ML-r²SCAN predicts that Sc2Si9B36Ru [P1] has a mh of 1.1 m0.